A fitted model's guesses.

ML-DFT-HSE06 predicts that Ba2ZrPtO6 (space group No. 225) has a predicted band-gap energy of 3.36 eV.

ML-DFT-r2SCAN predicts that a-(Bi2O3)0.575(WO3)0.425 (remark: a learned potential made the glass) has a static relative permittivity ε_r of 23.5.

ML-DFT-HSE06 gives CaHf2Cr2SnSe10 (space group No. 146) a predicted band-gap energy of 0.81 eV.

ML-DFT-r2SCAN predicts that filled skutterudite SrPt4Ge12 (remark: without LO-TO splitting) has a top zone-centre optical mode of 223 cm⁻¹.

ML-DFT-r2SCAN gives Co2Si (space group I4/mmm) a modulus of elasticity in shear of 108 GPa.

ML-HSE06+SOC gives the interface of HgCdS (Hg content 18.75%) with CdMgSe (Cd content 18.75%), pseudomorphic on GaAs(001) (remark: this method failed a lab check) a ΔE_c (Cd0.1875Mg0.8125Se relative to Hg0.1875Cd0.8125S) of 1.20 eV.

ML-r2SCAN+rVV10 gives HfO2 (010) (Pbca) covered by cubic KZnF3 (100) (remark: this method failed a lab check) a work of separation of 1.83 J m-2.

ML-r2SCAN+U+rVV10 gives CsPbPuI6 (space group No. 149) (remark: without LO-TO splitting) a top zone-centre optical mode of 142 cm⁻¹.

ML-r2SCAN+rVV10 with HSE06 band edges predicts that cubic Na (110) on top of monoclinic Ca3WO6 (001) (remark: this method failed a lab check) has an electron Schottky barrier of 0.35 eV.

ML-r2SCAN with HSE06's shift predicts that a-Si0.79Ba0.21O0.49N0.87 (remark: a learned potential made the glass; this method failed a lab check) has a predicted Tauc-plot optical bandgap of 4.43 eV.

ML-r2SCAN, quasi-harmonic to first order predicts that MoCrNb3Si (space group No. 5) has a mean linear thermal expansion coefficient at 300 K from r2SCAN of 6.3 ×10⁻⁶ K⁻¹.

ML-HSE06+SOC gives the interface of AlGaP (Al content 12.5%) with InAlP (In content 37.5%), pseudomorphic on InAs0.0625P0.9375(001) (remark: this method failed a lab check) a ΔE_c (In0.375Al0.625P relative to Al0.125Ga0.875P) of 0.20 eV.

ML-r2SCAN+rVV10 predicts that the C5H8N2O2 (100) surface (space group No. 62) has an ionisation energy of 5.36 eV.

ML-r2SCAN+rVV10 with HSE06 band edges gives monolayer GaSe on TiC(100) (remark: this method failed a lab check) an electron Schottky barrier of 1.04 eV.

ML-HSE06+SOC gives the interface of In0.8125Ga0.1875As0.6875P0.3125 with AlAs, pseudomorphic on GaSb(001) (remark: this method failed a lab check) a ΔE_v (In0.8125Ga0.1875As0.6875P0.3125 relative to AlAs) of 0.18 eV.

ML-r2SCAN+rVV10 gives YI3 (space group No. 162) (at 300 K) an isotopically pure lattice thermal conductivity of 0.87 W/m·K.